amorphous Si79Tb21 oxide; ML-r2SCAN meta-GGA (remark: a learned potential made the glass); predicted gap with tail states: 4.7 eV
t-HfO₂, neutral hafnium-site vacancy, Hf-rich; ML-r2SCAN meta-GGA; formation energy: 15.1 eV
Ir(111)/BeO(101̄0) stack; ML-r²SCAN+rVV10 with HSE06 band edges; electron barrier: 6.0 eV
Ag₂HgGeS₄ [#121]; ML-r2SCAN meta-GGA (remark: without LO-TO splitting); highest zone-center phonon frequency: 376 cm-1
amorphous Al66Ta34 oxide; ML-r2SCAN meta-GGA (remark: a learned potential made the glass); static dielectric constant: 11
amorphous P₀.₃₄Ta₀.₃₄Sn₀.₃₂Ox; ML-r2SCAN meta-GGA (remark: a learned potential made the glass); static dielectric constant: 11
barium europium tin oxide Ba₄Eu₂Sn₃O₁₂ [#55]; ML-r2SCAN meta-GGA (remark: without LO-TO splitting); highest zone-center phonon frequency: 671 cm-1
Ti(0001)/CdF₂(110) stack; ML-r²SCAN+rVV10 with HSE06 band edges; electron barrier: 0.1 eV
amorphous Y₀.₃₉Si₀.₃₅Ta₀.₂₆Ox; an ML model of a learned potential; density: 5.0 g/cm³
amorphous S₀.₄₉Ge₀.₃₅Te₀.₁₆; ML-r²SCAN with HSE06's shift (remark: a learned potential made the glass; this method failed a lab check); predicted Tauc gap: 1.3 eV
Pt8Ge3 [C2/m], (20-1) surface; ML-r2SCAN meta-GGA; work function: 5.2 eV
Cs₂ZrW₂TeO₁₂(121̄) slab [#12]; ML-r2SCAN meta-GGA; surface energy: 0.9 J/m2
amorphous Fe₀.₅₅Co₀.₂₈B₀.₁Mo₀.₀₇; ML-r2SCAN meta-GGA (remark: a learned potential made the glass); density: 8.1 g/cm³
GaAsP (25% P)/Al₀.₇₅Ga₀.₂₅As₀.₃₇₅P₀.₆₂₅ interface on a (110) GaAs substrate; ML-HSE06 with spin–orbit coupling (remark: this method failed a lab check); electron barrier from the first layer into the second: 0.0 eV
KNdTe₂(0001) (R3̄m)/SrMg₂As₂(0001) (P3̄m1) junction; ML-r²SCAN+rVV10 (remark: this method failed a lab check); work of separation: 0.3 J/m²
BaGa₄Al₃ intermetallic [#123]; ML-r2SCAN meta-GGA; plasma frequency: 5.2 eV
Al(001)/TiSi-terminated Ti₅Si₃(0001) stack; ML-r²SCAN+rVV10 (remark: this method failed a lab check); work of separation: 2.6 J/m²
Cd–InGaAs₂(110) interface; ML-r2SCAN meta-GGA; interface energy: 0.5 J/m²
Re(0001)/BeO(112̄0) stack; ML-r²SCAN+rVV10 with HSE06 band edges; electron barrier: 5.2 eV
amorphous Si₀.₆₄S₀.₃₆; ML-r²SCAN+rVV10 (remark: a learned potential made the glass); Young's modulus: 50 GPa
AgInGeSe₄ [#82]; ML-r²SCAN+rVV10; hole mass: 0.9 m_e
Ge₃Si₁₃ [#1], nitrogen replacing germanium; ML-HSE06 hybrid DFT (remark: further charges may be stable); transition level above valence band (0/-1): 0.8 eV
Zr₂VGa₂ intermetallic [#127]; ML-r2SCAN meta-GGA; formation energy: -0.6 eV/atom
LaGa0.25Y0.75O3/CaSnO3 on Ca0.5Pb0.5Zr0.5Hf0.5O3(001); an ML model of a dielectric-dependent hybrid with spin–orbit coupling (remark: this method failed a lab check); hole barrier from the first layer into the second: 0.8 eV